At the ML-r²SCAN level, the Ni–V exchange defect in V2In5Ni18SbPd (F-43m, no. 216) (charge: 0) shows an energy cost of swapping two nearby atoms of 0.44 eV. At the ML-r²SCAN level, Ni and P on each other's sites in Ni8P (I4/mmm) (charge: 0) shows an energy cost of swapping two nearby atoms of 0.89 eV. According to ML-r²SCAN, a pair of Ta_Gd and Gd_Ta antisite defects in GdTa3N6 (P21/m, no. 11) (charge: 0) has an energy cost of swapping two nearby atoms of 1.89 eV. At the ML-r²SCAN+U level, a pair of Co_Rh and Rh_Co antisite defects in Ca3CoRhO6 (R-3c, no. 167) (charge: 0) shows an energy cost of swapping two nearby atoms of 0.88 eV. At the ML-r²SCAN level, the V–Sn exchange defect in LaVSn (P63/mmc, no. 194) (charge: 0) shows an energy cost of swapping two nearby atoms of 1.93 eV. According to ML-r²SCAN+U, a pair of Tl_Mo and Mo_Tl antisite defects in TlCdMoF7 (Cmcm, no. 63) (charge: 0) has an energy cost of swapping two nearby atoms of 2.41 eV. According to ML-r²SCAN, a pair of Co_Se and Se_Co antisite defects in Co7Se2 (P21/c, no. 14) (charge: 0) has an energy cost of swapping two nearby atoms of 1.76 eV. At the ML-r²SCAN level, a pair of Ag_Mn and Mn_Ag antisite defects in silver permanganate (I41/a, no. 88) (charge: 0) shows an energy cost of swapping two nearby atoms of 3.66 eV. According to ML-r²SCAN+rVV10, a pair of As_Sb and Sb_As antisite defects in ordered InSb0.75As0.25 (I4/mmm, no. 139) (charge: 0) has an energy cost of swapping two nearby atoms of -0.08 eV. At the ML-r²SCAN level, Pd and Mg on each other's sites in MgPd6Tl (I4mm) (charge: 0) shows an energy cost of swapping two nearby atoms of 0.55 eV. At the ML-r²SCAN level, a pair of Ga_Pd and Pd_Ga antisite defects in Y8Ga3Sn3Pd2 (I4/mmm, no. 139) (charge: 0) shows an energy cost of swapping two nearby atoms of 0.22 eV. At the ML-r²SCAN level, a pair of Ir_Ga and Ga_Ir antisite defects in Zr3NiIr2Ga2Al (Amm2, no. 38) (charge: 0) shows an energy cost of swapping two nearby atoms of 1.36 eV. At the ML-r²SCAN level, In and Si on each other's sites in Sr6InSi2 (Immm) (charge: 0) shows an energy cost of swapping two nearby atoms of 0.37 eV. According to ML-r²SCAN, a pair of Al_Ru and Ru_Al antisite defects in Nb2Al3Sn2Ru4 (P21/m, no. 11) (charge: 0) has an energy cost of swapping two nearby atoms of 1.42 eV. At the ML-r²SCAN level, the Ti–V exchange defect in V3TiN4 (R-3m, no. 166) (charge: 0) shows an energy cost of swapping two nearby atoms of 0.06 eV. At the ML-r²SCAN+U level, a pair of Cr_Sc and Sc_Cr antisite defects in Sr3ScCrO6 (R-3c, no. 167) (charge: 0) shows an energy cost of swapping two nearby atoms of 1.63 eV.